Machine-learning estimates, not calculations

a zinc-blende beryllium telluride (100)/cubic strontium zirconate (100) junction was studied in ML-r2SCAN+rVV10, where its work of separation equals 1.88 J/m2. an orthorhombic lanthanum scandate (100)/hexagonal InGaO3 (0001) junction was studied in ML-r2SCAN+rVV10, where its work of separation equals 1.79 J/m2. Within ML-r2SCAN+rVV10, a hexagonal Ta4AlC3 (0001)/orthorhombic Sr2PdO3 (001) junction (remark: this method failed a lab check: work of separation) is found to have a work of separation of 1.76 J/m2. an α-ThSiO4 (110)/zircon-type calcium chromate (110) junction was studied in ML-r2SCAN+rVV10, where its work of separation equals 0.94 J/m2. a hexagonal thulium (0001)/tetragonal chromium dioxide (100) junction was studied in ML-r2SCAN+rVV10, where its work of separation equals 5.15 J/m2. Within ML-r2SCAN+rVV10, a monoclinic cobalt monogermanide (001)/cubic SrMg (111) junction is found to have a work of separation of 2.57 J/m2. Within ML-r2SCAN+rVV10, an orthorhombic RbO (011)/tetragonal germanium dioxide (100) junction is found to have a work of separation of 0.57 J/m2. a hexagonal molybdenum mononitride (10-10)/tetragonal TiAlN2 (001) [rock salt (100)] junction was studied in ML-r2SCAN+rVV10, where its work of separation equals 3.55 J/m2. a cubic nickel monoaluminide (110)/hexagonal hafnium (10-10) junction was studied in ML-r2SCAN+rVV10, where its work of separation equals 3.58 J/m2. a tetragonal pentaniobium trisilicide (101)/trigonal hafnium disulfide (0001) junction was studied in ML-r2SCAN+rVV10 (remark: this method failed a lab check: work of separation), where its work of separation equals 1.62 J/m2. Within ML-r2SCAN+rVV10, a hexagonal YGa2 (10-11)/orthorhombic YGe3 (001) junction is found to have a work of separation of 1.87 J/m2. a β-W (100)/cubic ZrRh3 (100) junction was studied in ML-r2SCAN+rVV10, where its work of separation equals 5.59 J/m2. Within ML-r2SCAN+rVV10, a tetragonal ditantalum boride (101)/rhombohedral KLaTe2 (0001) junction (remark: this method failed a lab check: work of separation) is found to have a work of separation of 0.56 J/m2. a cubic barium stannate (100)/cubic lithium chloride (100) junction was studied in ML-r2SCAN+rVV10, where its work of separation equals 0.71 J/m2. Within ML-r2SCAN+rVV10, I-4 Ti3Ge(110) on P6222 TaGe2(0001) is found to have a work of separation of 3.41 J/m2. a hexagonal vanadium diboride (10-11)/α-V2C (110) junction was studied in ML-r2SCAN+rVV10, where its work of separation equals 4.77 J/m2. a hexagonal InGaO3 (10-12)/monoclinic yttrium oxyorthogermanate (10-1) junction was studied in ML-r2SCAN+rVV10, where its work of separation equals 1.58 J/m2. a L12 NbRh3 (100)/loellingite iron diarsenide (101) junction was studied in ML-r2SCAN+rVV10 (remark: this method failed a lab check: work of separation), where its work of separation equals 3.68 J/m2. Within ML-r2SCAN+rVV10, a tetragonal copper dialuminide (211)/hexagonal NdGa2 (10-12) junction is found to have a work of separation of 2.43 J/m2. Within ML-r2SCAN+rVV10, a hexagonal Pt2Si3 (0001)/A-type neodymium oxide (01-11) junction (remark: this method failed a lab check: work of separation) is found to have a work of separation of 1.82 J/m2. Within ML-r2SCAN+rVV10, Fm-3m GeTe(100) on F-43m TiPtGe(100) is found to have a work of separation of 1.9 J/m2. a rhombohedral magnesium titanate (01-12)/α-CdP2 (100) junction was studied in ML-r2SCAN+rVV10, where its work of separation equals 0.86 J/m2. an orthorhombic La3TaO7 (110)/trigonal lanthanum oxysulfide (0001) junction was studied in ML-r2SCAN+rVV10, where its work of separation equals 0.95 J/m2. a fluorite-type PtIn2 (110)/orthorhombic Ti3B4 (001) junction was studied in ML-r2SCAN+rVV10, where its work of separation equals 2.4 J/m2. a fcc nickel (100)/hexagonal Nb3Se4 (10-10) junction was studied in ML-r2SCAN+rVV10, where its work of separation equals 2.13 J/m2. Within ML-r2SCAN+rVV10, a tetragonal AlInP2 (100) [zincblende (110)]/half-Heusler VFeSb (110) junction is found to have a work of separation of 2.58 J/m2. Within ML-r2SCAN+rVV10, Pmmn CuTe(001) on Pnma SrY2O4(101) (remark: this method failed a lab check: work of separation) is found to have a work of separation of 0.29 J/m2. Within ML-r2SCAN+rVV10, a silica (100) (P43212)/rhombohedral La2GeI2 (0001) junction is found to have a work of separation of 0.51 J/m2. a hexagonal samarium (0001)/cubic thorium mononitride (111) junction was studied in ML-r2SCAN+rVV10, where its work of separation equals 3.07 J/m2. Within ML-r2SCAN+rVV10, an orthorhombic ruthenium diboride (001)/rhombohedral sodium bismuthate (0001) junction (remark: this method failed a lab check: work of separation) is found to have a work of separation of 2.55 J/m2. Within ML-r2SCAN+rVV10, F-43m GaSb(100) on F-43m AlSb(100) is found to have a work of separation of 2.08 J/m2. a β-YSF (10-10)/antifluorite potassium telluride (110) junction was studied in ML-r2SCAN+rVV10, where its work of separation equals 0.62 J/m2.